# Values estimated by a neural network for materials that may not exist (not calculations)

Q: What does ML-r²SCAN shifted to the HSE06 gap give for SrMgGe2O6 (P2_1/c)?
A: The E_onset (direct absorption, α = 1/μm) is 5.23 eV.

Task: estimate the ML-r²SCAN shifted to the HSE06 gap result for K2TiO2(O2) (C2/c).
Answer: E_onset (direct absorption, α = 1/μm) 5.27 eV

Task: estimate the ML-r²SCAN shifted to the HSE06 gap + SOC result for WMoSe2S2 (P3m1).
Answer: E_onset (direct absorption, α = 1/μm) 1.71 eV

Task: estimate the ML-r²SCAN shifted to the HSE06 gap result for Na2Ge(BO3)2 (R-3).
Answer: E_onset (direct absorption, α = 1/μm) 6.75 eV